Surrogate-model predictions

Formula	Space group	Case	Functional	Result
monoclinic hafnium dioxide	-	complex formed by a substitutional Ca impurity at the Hf site and the vanadium interstitial	ML-estimated HSE06	binding energy (positive if they attract) (Fermi level at the host's own trapped hole's level) 0.42 eV
rutile SnO2	-	extra, interstitial H atom beside Mg at a Sn site	ML-estimated HSE06	binding energy with the Fermi level at mid-gap 1.41 eV
HfSiO4	I41/amd	mobile interstitial W carrying total charge +3, zircon-type	surrogate r2SCAN	migration energy 1.02 eV
diamond-cubic Ge	Fd-3m	gallium atom occupying a germanium site next to antimony substituting for germanium	surrogate HSE06	pair binding energy (Ga_Ge(-1) + Sb_Ge(+1) → Ga_Ge–Sb_Ge(0)) 0.44 eV